Surrogate-model predictions

crystal, space group, case, functional, remark, result
hexagonal La2O3, -, P on the La sublattice next to Si substituting for La, ML-estimated HSE06, shallow levels aren't counted, "-3/-4 level, VBM-referenced 5.04 eV"
diamond, -, As on C's site next to interstitial Co, ML-predicted HSE06, shallow levels aren't counted, ε(0/-1) − E_V 5.23 eV
SiC, P63mc, "vacancy-mediated K diffusion, 4H, on C's site, paired with a vacancy of C, charge -3", ML-estimated r2SCAN, -, activation energy for migration 4.3 eV
h-BN, -, complex of a H atom at an interstitial site and a Na interstitial, ML-predicted HSE06, shallow levels aren't counted, transition level above valence band (+2/0) 1.62 eV
zinc-blende GaSb, F-43m, O at a Sb site paired with Si on the Sb site, surrogate HSE06, -, binding energy with the Fermi level at mid-gap 0.23 eV
monoclinic ZrO2, -, Ta_Zr-N_i complex, ML-HSE06, -, stabilization energy of the pair in Ta_Zr(+1) + N_i(+3) → Ta_Zr–N_i(+4) -0.14 eV
HfZrO4, Pc, "V_Hf-O_i complex, an ordered alloy", surrogate HSE06, shallow levels aren't counted, ε(-1/-2) − E_V 1.83 eV
monoclinic HfO2, P21/c, F_O-Mn_i complex, ML-HSE06, -, binding energy of the +1 complex 0.14 eV
MgO, Fm-3m, "substitutional K on the Mg sublattice diffusing with a Mg vacancy, q = -3, rock-salt", surrogate r2SCAN, -, diffusion barrier 2.43 eV
β-Si3N4, -, "Be interstitial next to an extra, interstitial O atom", ML-estimated HSE06, shallow levels aren't counted, CBM-referenced depth of ε(+2/+1) 4.98 eV
LiTaO3, -, "interstitial Au atom with charge +1, rhombohedral", ML-predicted HSE06, -, long-range migration barrier 1.19 eV
hafnon (HfSiO4), -, nearest-neighbour configuration of substitutional Mo on the Hf site and a vacancy on the Hf sublattice, surrogate HSE06, shallow levels aren't counted, thermodynamic -2/-3 level above the valence band 3.94 eV
β-Ga2O3, -, As_Ga substitution next to N in place of one O atom, estimated HSE06, shallow levels aren't counted, energy of the +5/+3 transition above the valence band top 0.46 eV
zinc-blende InP, -, Ga on P's site next to interstitial K, estimated HSE06, -, binding energy (positive if they attract) (Fermi level at mid-gap) 0.41 eV
rutile TiO2, P42/mnm, one Be atom in place of a host Ti atom immediately neighbouring Si on the O sublattice, estimated HSE06, shallow levels aren't counted, thermodynamic +6/+4 level above the valence band 0.66 eV
wurtzite GaN, P63mc, nearest-neighbor pair of substitutional tungsten on the gallium sublattice and fluorine in place of one nitrogen atom, surrogate HSE06, -, energy gain upon F_N(+2) + W_Ga(+3) → F_N–W_Ga(+5) -2.74 eV